Surrogate-model predictions

formula & symmetry & case & method & remark & result \\
\hline
monoclinic HfO2 & P21/c & As on O's site next to interstitial Cu & ML-estimated HSE06 & shallow levels aren't counted & transition level (4+/3+) below Ec 3.93 eV \\
baddeleyite (zirconium oxide) & - & La_Zr-Cl_i associate & surrogate HSE06 & - & complex binding energy (La_Zr^0 + Cl_i^+ -> (La_Zr–Cl_i)^+, positive = bound) 0.95 eV \\
w-aluminium nitride & - & Mn_Al-O_i associate & ML-predicted HSE06 & shallow levels aren't counted & double donor level (2+/+) below Ec 5.12 eV \\
alpha-aluminium oxide & - & Ga_Al-Lu_Al associate & estimated HSE06 & shallow levels aren't counted & transition level (0/2-) below Ec 0.86 eV \\
cubic BAs & - & W-for-B substitution adjacent to a Br-for-As substitution & surrogate HSE06 & - & complex binding energy (Br_As^+ + W_B^+ -> (Br_As–W_B)^2+, positive = bound) 0.33 eV \\
alpha-gallium(III) nitride & - & Al_Ga-W_Ga associate & ML-estimated HSE06 & shallow levels aren't counted & donor level (+/0) above Ev 2.9 eV \\
α-quartz germanium oxide & - & diffusion of interstitial iodine, q = +1 & ML-r²SCAN & - & migration barrier 0.89 eV \\
2H-molybdenum(IV) sulfide & - & Sr_Mo-W_Mo associate & ML-predicted HSE06 & - & complex binding energy (Fermi energy at the conduction band edge, positive = bound) -0.01 eV \\
4H-carborundum & No. 186 & Hf_Si-Mg_Si associate & ML-predicted HSE06 & - & complex binding energy (neutral pair from neutral constituents, positive = bound) 0.08 eV \\
rutile stannic oxide & - & diffusion of interstitial silicon, q = +2 & estimated r²SCAN & - & migration barrier 1.13 eV \\
wurtzite zinc(II) oxide & No. 186 & Zr_Zn-Na_i associate & ML-predicted HSE06 & - & complex binding energy (Zr_Zn^2+ + Na_i^+ + 2 e⁻ -> (Zr_Zn–Na_i)^+, positive = bound) -0.65 eV \\
beta-trisilicon tetranitride & - & C_N-Mg_Si associate & ML-HSE06 & - & complex binding energy (C_N^0 + Mg_Si^- -> (C_N–Mg_Si)^-, positive = bound) 0.97 eV \\
zinc blende gallium(III) arsenide & No. 216 & Mg_Ga-Re_Ga associate & ML-HSE06 & shallow levels aren't counted & donor level (+/0) above Ev 0.49 eV \\
β-gallia & - & As_O-Sn_Ga associate & ML-HSE06 & - & complex binding energy (Fermi energy at the conduction band edge, positive = bound) 0.6 eV \\
cubic gallium(III) phosphide & - & I_P-I_P associate & ML-predicted HSE06 & - & complex binding energy (neutral pair from neutral constituents, positive = bound) 0.09 eV \\
ordered Hf0.5Zr0.5O2 & No. 7 & Ge_Hf-In_Zr associate, ordered alloy & surrogate HSE06 & - & complex binding energy (Ge_Hf^0 + In_Zr^- -> (Ge_Hf–In_Zr)^-, positive = bound) 0.2 eV \\
zinc blende boron nitride & - & diffusion of interstitial bromine, q = +1 & ML-estimated r²SCAN & - & migration barrier 2.68 eV \\
bixbyite indium sesquioxide & - & Ca_In-V_In associate & ML-HSE06 & - & complex binding energy (neutral pair from neutral constituents, positive = bound) 1.42 eV \\
anatase (titania) & - & Ga_Ti-N_O associate & ML-estimated HSE06 & - & complex binding energy (Ga_Ti^- + N_O^7+ -> (Ga_Ti–N_O)^6+, positive = bound) 1.32 eV \\
LiTaO3 & R3c & Au migration by the interstitial mechanism, rhombohedral, charge +1 & estimated r²SCAN & - & migration barrier 1.59 eV \\
zinc blende cadmium(II) telluride & - & diffusion of interstitial molybdenum, q = +2 & ML-HSE06 & - & migration barrier 0.93 eV \\
cubic diamond (carbon) & - & P_C-Na_i associate & surrogate HSE06 & - & complex binding energy (Fermi energy at the conduction band edge, positive = bound) 1.75 eV \\
diamond-cubic germanium & - & As_Ge-Zn_Ge associate & estimated HSE06 & - & complex binding energy (As_Ge^+ + Zn_Ge^2- -> (As_Ge–Zn_Ge)^-, positive = bound) 0.87 eV \\
A-type lanthanum(III) oxide & - & Sc_La-W_La associate & estimated HSE06 & shallow levels aren't counted & acceptor level (0/-) below Ec 0.83 eV \\
zinc blende ZnTe & - & Mn_Zn-Be_i associate & ML-estimated HSE06 & shallow levels aren't counted & double donor level (2+/+) above Ev 0.48 eV \\
diamond-cubic elemental silicon & - & diffusion of interstitial tungsten, q = 0 & ML-r²SCAN & - & migration barrier 1.91 eV \\
BeO & P63mc & La migration by the interstitial mechanism, wurtzite, charge +3 & ML-predicted r²SCAN & - & migration barrier 2.43 eV \\
zinc blende gallium(III) antimonide & - & diffusion of interstitial vanadium, q = +2 & ML-predicted r²SCAN & - & migration barrier 1.12 eV \\